Surrogate-model predictions

Task: estimate the ML-predicted HSE06 result for the complex formed by a Mn interstitial defect and a vanadium interstitial defect in monoclinic HfO$_2$.
Answer: binding energy E$_b$ for Mn$_{\mathrm{i}}^{0}$ + vanadium$_{\mathrm{i}}^{0}$ -> (Mn$_{\mathrm{i}}$–vanadium$_{\mathrm{i}}$)$^{0}$ (positive = bound) 0.76 eV